Estimates for ideal, clean interfaces

ML-r2SCAN+rVV10 gives Fm-3m YP(100) on R-3m CaCN2(01-12) (remark: this method failed a lab check: work of separation) an interfacial work of separation of 0.6 J m-2.